Estimates for ideal, clean interfaces

- rhombohedral IrF3 (10-14) with an orthorhombic NiB (110) overlayer: surrogate r²SCAN+rVV10 (remark: this method failed a lab check: work of separation) work of separation 2.7 J/m^2
- P-6m2 MoP(10-10) on I4/mmm MoSi2(110): surrogate r²SCAN+rVV10 work of separation 2.34 J/m^2
- tetragonal Ba2OTe (001) with a tetragonal WSi2 (001) overlayer: surrogate r²SCAN+rVV10 (remark: this method failed a lab check: work of separation) work of separation 0.68 J/m^2
- monoclinic TaTe2 (20-1) with a trigonal PtSe2 (0001) overlayer: surrogate r²SCAN+rVV10 work of separation 0.39 J/m^2
- cubic Po (100) with a hexagonal LaGa2 (0001) overlayer: surrogate r²SCAN+rVV10 work of separation 2.01 J/m^2
- tetragonal MoO2 (001) with a cubic Pb (100) overlayer: surrogate r²SCAN+rVV10 work of separation 1.11 J/m^2
- cubic Ge (111) with a tetragonal Y2Ge2O7 (100) overlayer: surrogate r²SCAN+rVV10 work of separation 1.29 J/m^2
- trigonal La2O3 (01-11) with a rhombohedral Sr2NI (0001) overlayer: surrogate r²SCAN+rVV10 work of separation 0.38 J/m^2
- tetragonal LaOF (101) with a trigonal La2O3 (0001) overlayer: surrogate r²SCAN+rVV10 work of separation 1.78 J/m^2
- Fm-3m ScSb(100) on R-3m NaYS2(0001): surrogate r²SCAN+rVV10 (remark: this method failed a lab check: work of separation) work of separation 0.28 J/m^2
- Fdd2 Au2O3(110) on Im-3 IrP3(100): surrogate r²SCAN+rVV10 work of separation 4.71 J/m^2
- tetragonal BaTe2 (100) with a cubic ZnTe (111)A overlayer: surrogate r²SCAN+rVV10 work of separation 0.55 J/m^2
- tetragonal YSi2 (101) with a cubic Ir (100) overlayer: surrogate r²SCAN+rVV10 work of separation 4.94 J/m^2
- P-3m1 Ta2C(01-11) on P63/mmc Sr(0001): surrogate r²SCAN+rVV10 work of separation 1.82 J/m^2
- orthorhombic SrZnO2 (100) with an orthorhombic Hf3AlN (001) overlayer: surrogate r²SCAN+rVV10 (remark: this method failed a lab check: work of separation) work of separation 2.57 J/m^2
- monoclinic V2O5 (001) with a hexagonal YGa2 (0001) overlayer: surrogate r²SCAN+rVV10 (remark: this method failed a lab check: work of separation) work of separation 4.68 J/m^2
- cubic PdAs2 (111) with an orthorhombic PtGe2 (110) overlayer: surrogate r²SCAN+rVV10 work of separation 1.82 J/m^2
- cubic ZnSe2 (100) with a tetragonal Rb2CaH4 (001) overlayer: surrogate r²SCAN+rVV10 work of separation 0.29 J/m^2
- hexagonal Dy (10-11) with a cubic Nb (110) overlayer: surrogate r²SCAN+rVV10 work of separation 2.96 J/m^2
- hexagonal TaB2 (10-11) with an orthorhombic V3B4 (112) overlayer: surrogate r²SCAN+rVV10 work of separation 3.48 J/m^2
- cubic ZrN (100) with a cubic ZrRu (100) overlayer: surrogate r²SCAN+rVV10 work of separation 5.1 J/m^2
- cubic ZrC (100) with a cubic Mo3Al2C (100) overlayer: surrogate r²SCAN+rVV10 work of separation 3.19 J/m^2
- hexagonal Ta3AlC2 (0001) with a cubic La (111) overlayer: surrogate r²SCAN+rVV10 work of separation 3.22 J/m^2
- cubic CeO2 (111) with a cubic LaMg3 (111) overlayer: surrogate r²SCAN+rVV10 (remark: this method failed a lab check: work of separation) work of separation 2.06 J/m^2
- cubic KBr (100) with a tetragonal ZnF2 (100) overlayer: surrogate r²SCAN+rVV10 work of separation 0.44 J/m^2
- Nb (110) on top of YSi (111): surrogate r²SCAN+rVV10 (remark: this method has passed no lab check, and failed one on pairs that react) work of separation 2.91 J/m^2
- cubic PtAs2 (110) with a cubic NdMg2 (110) overlayer: surrogate r²SCAN+rVV10 (remark: this method failed a lab check: work of separation) work of separation 2.84 J/m^2
- Sn(100) on KCl(110) (rock salt structure): surrogate r²SCAN+rVV10 (remark: this method failed a lab check: a work of adhesion's change between two substrates) work of separation 0.31 J/m^2
- Ce (111) on top of Nb2C (0001): surrogate r²SCAN+rVV10 (remark: this method has passed no lab check, and failed one on pairs that react) work of separation 3.35 J/m^2
- trigonal ZrSe2 (0001) with a hexagonal MgTe (10-10) overlayer: surrogate r²SCAN+rVV10 work of separation 0.25 J/m^2
- cubic Cu (111) with a cubic YH2 (110) overlayer: surrogate r²SCAN+rVV10 work of separation 1.96 J/m^2
- cubic Cu2O (110) with a cubic Pt (100) overlayer: surrogate r²SCAN+rVV10 (remark: this method failed a lab check: work of separation) work of separation 2.46 J/m^2